Crystal, Method, Remark, Valence-band edge of GaP0.9375Sb0.0625 above that of Al0.125Ga0.875P [eV]
interface of GaPSb (Sb fraction 0.0625) with AlGaP (Al fraction 0.125) on a (110) GaAs substrate, ML-HSE06 + spin-orbit coupling, this method failed a lab check, 0.2